{"compound": "Nb3Ga", "space_group": "P63/mmc", "system": "(30-31) surface", "method": "ML-r²SCAN", "E_surf [J m-2]": 2.16}
{"compound": "Tc2GeC", "space_group": "P-6m2", "method": "ML-r²SCAN", "predicted electronic band gap [eV]": 0.00}
{"compound": "ScCo2Al", "space_group": "Fm-3m", "method": "ML-r²SCAN", "E_form [eV atom⁻¹]": -0.40}
{"compound": "GdZr13B12C2", "space_group": "P-6m2", "system": "Zr and C on each other's sites, charge: 0", "method": "ML-r²SCAN", "defect formation energy E_form of a closely spaced antisite pair [eV]": 6.81}
{"compound": "Ag2PbBr4", "space_group": "Cmmm", "method": "ML-r²SCAN+U", "electron band mass [mₑ]": 0.48}
{"compound": "amorphous Ge49As23Se28", "method": "an ML model of a learned potential", "mass density [g/cm³]": 4.75}
{"compound": "(001)-oriented SrNi5Si surface", "space_group": "P4/mmm", "method": "ML-RPBE", "energy of adsorption of CO (GGA-RPBE) [eV]": -1.61}
{"compound": "BaAcGaTiO6", "space_group": "P42/mmc", "method": "ML-PBE0", "predicted electronic band gap [eV]": 5.32}
{"compound": "(211)-oriented Ni4BiSb12 surface", "space_group": "Im-3", "method": "ML-r²SCAN", "E_surf [J m-2]": 0.51}
{"compound": "Mn3Sn3H20N4O10", "space_group": "Pna21", "method": "ML-HSE06", "predicted electronic band gap [eV]": 3.38}
{"compound": "(011)-oriented Mg(OH)F surface", "space_group": "P212121", "system": "from the bulk band edges", "method": "ML-r²SCAN", "ionization energy [eV]": 7.27}
{"compound": "GdU6Mn12In3Ni6", "space_group": "P4mm", "method": "ML-r²SCAN", "bulk modulus B [GPa]": 83}
{"compound": "Au2Pb on top of Si(100)", "method": "ML-r²SCAN with HSE06 band edges", "remark": "this method failed a lab check", "electron Schottky barrier [eV]": 0.66}
{"compound": "(100)-oriented Zn5Te4S surface", "space_group": "Imm2", "system": "from the bulk band edges", "method": "ML-r²SCAN+rVV10", "ionization energy [eV]": 5.34}
{"compound": "PtGa2 on 4H-SiC(000-1)", "method": "ML-r²SCAN", "interfacial energy γ [J m-2]": 1.59}
{"compound": "amorphous Al57Sc32Si5Ti6 oxide", "method": "ML-HSE06", "remark": "a learned potential made the glass", "predicted band gap including tail states [eV]": 4.75}